Machine-learning estimates, not calculations

tetragonal Nb3B2 (110)/bcc Mo (100) was studied in ML-predicted r²SCAN+rVV10, where its work of separation (WoS) equals 5.18 J m⁻².
Within ML-predicted r²SCAN+rVV10, cubic TaIr3 (100)/hexagonal BeO (10-10) (remark: this method failed a lab check: work of separation) is found to have a work of separation (WoS) of 1.58 J m⁻².
bcc Mo (110)/cubic Sc3InN (100) was studied in ML-predicted r²SCAN+rVV10, where its work of separation (WoS) equals 3.46 J m⁻².
tetragonal Hf2Si (211)/hexagonal WSe2 (0001) was studied in ML-predicted r²SCAN+rVV10 (remark: this method failed a lab check: work of separation), where its work of separation (WoS) equals 0.83 J m⁻².